Neural-network predictions for possibly hypothetical materials

According to ML-r2SCAN+rVV10, the rhodium (111)–corundum-type alumina (0001) interface (remark: this method failed a lab check) has a W_sep of 1.3 J/m².
At the ML-r²SCAN level, the (101) surface of GaCd2PN4 (I-4, #82) shows a valence band maximum below the vacuum level of 4.7 eV.
At the ML-r²SCAN level, a neutral oxygen vacancy defect in BiSr3LiO6 (C2/c, #15) (O-rich) shows a formation energy of 2.5 eV.
At the ML-HSE06 level, ReNiBa2O6 (P2_1/c, #14) shows a predicted bandgap of 1.2 eV.
According to ML-r²SCAN, the (001) surface of Ta3AgBa4O12 (P2_1/c, #14) has a valence band maximum below the vacuum level of 3.7 eV.
According to ML-r2SCAN with HSE06 band edges, scandium incorporated on the yttrium sublattice in Mo3Y2O12 (Pba2, #32) (remark: further charges may be stable) has a charge-state transition level (0/+) referenced to the VBM of 0.9 eV.
At the ML-r2SCAN+rVV10 level, the (11-23) surface of Si2Se3 (R-3, #148) shows a valence band maximum below the vacuum level of 5.9 eV.
According to ML-r2SCAN with hybrid band edges, amorphous Sc0.9Lu0.1O1.5/InGaAs2 (remark: a learned potential made the glass; this method failed a lab check) has an electron tunneling barrier of 2.8 eV.
According to ML-HSE06 + spin-orbit coupling, Hg0.5625Zn0.4375S/AlSb on GaSb(001) (remark: this method failed a lab check) has a band offset CBM(AlSb) − CBM(Hg0.5625Zn0.4375S) of 1.5 eV.
According to ML-r²SCAN, La2Ba3O5Se (P4/mmm, #123) has an optical dielectric constant of 4.4.
According to ML-GW (G₀W₀@r2SCAN), Na15Ge8ClO24 (Cm, #8) has a predicted bandgap of 6.1 eV.
At the ML-r2SCAN with HSE06 band edges level, the NiBi2/germanium (111) contact (remark: this method failed a lab check) shows a ΦBn of 0.6 eV.
According to ML-r2SCAN+rVV10 with HSE06 band edges, the tetragonal AlInAs2 (100) [zincblende (110)]/rhombohedral bismuth ferrite (11-20) heterojunction has a band offset VBM(AlInAs2) − VBM(BiFeO3) of 2.0 eV.
At the ML-r²SCAN level, the (21-3) surface of V2B2O5 (P-1, #2) (from the bulk band edges) shows a valence band maximum below the vacuum level of 3.5 eV.
According to ML-HSE06, the (102) surface of Cu2MgSiSe4 (I-42m) (from the bulk band edges) has a valence band maximum below the vacuum level of 5.8 eV.
According to ML-r²SCAN, the HfNi2Si2/gallium nitride (0001) contact has an interface energy per unit area of 0.3 J/m².
At the ML-HSE06 + spin-orbit coupling level, the Si0.5Ge0.40625Sn0.09375/GaAs0.8125P0.1875 interface grown on Si0.9375Ge0.0625(001) (remark: this method failed a lab check) shows a band offset VBM(Si0.5Ge0.40625Sn0.09375) − VBM(GaAs0.8125P0.1875) of 0.4 eV.
At the ML-r²SCAN level, MgHfRhZn (F-43m) shows a shear modulus of 46 GPa.
At the ML-r2SCAN with HSE06 band edges level, the nitrogen self-interstitial in InAl2SiAsN3 (P3, #143) (in the growth that favours it most) (remark: further charges may be stable) shows a formation energy ΔEf with the Fermi level at the center of the bandgap of 4.0 eV.
At the ML-r²SCAN level, a single manganese impurity atom in La (P6_3/mmc, #194) shows a heat of solution with respect to the pure elemental solute of 0.6 eV.
At the ML-r2SCAN+rVV10 with HSE06 band edges level, the tetragonal tellurium dioxide (101)/rhombohedral zinc metastannate (11-20) heterojunction shows a band offset VBM(TeO2) − VBM(ZnSnO3) of 0.8 eV.
At the ML-r2SCAN+rVV10 level, Si0.68Hf0.32O1.85N0.1 glass (remark: a learned potential made the glass) shows an E-modulus of 83 GPa.
At the ML-r2SCAN+rVV10 level, the (01-18) surface of CsAcSe2 (R-3m) shows a surface energy per unit area of 0.4 J/m².
At the ML-r²SCAN level, InCo2Dy6 (Immm, #71) (remark: 4f levels left out) shows a predicted bandgap of 0.0 eV.
At the ML-r²SCAN level, BiPt3S3 (P212121) (remark: without LO-TO splitting) shows a highest-frequency Γ mode without LO–TO splitting of 402 cm⁻¹.
According to ML-HSE06, amorphous Al60Si28Ta12 oxynitride with 18% N (remark: a learned potential made the glass) has a predicted band gap including tail states of 4.2 eV.
According to ML-r2SCAN+rVV10, In3BP4 (I-42m, #121) has a bulk modulus K of 84 GPa.
According to ML-r²SCAN, the niobium carbide/cadmium selenide (0001) contact has an interface energy per unit area of 0.4 J/m².
According to ML-r2SCAN+rVV10, the (10-11) surface of Sc3B4 (R-3m) has a WF of 3.3 eV.
At the ML-r²SCAN level, Ti4Cs2O9 (C2/m, #12) shows a heat of formation of -3.1 eV per atom.
According to ML-r²SCAN, Mg3Rh2PdSn3 (P-62m) has an ωp of 4.3 eV.
At the ML-r²SCAN level, ordered Ba0.5Ca0.5Sn3 (P-6m2, #187) shows a heat of formation of -0.4 eV per atom.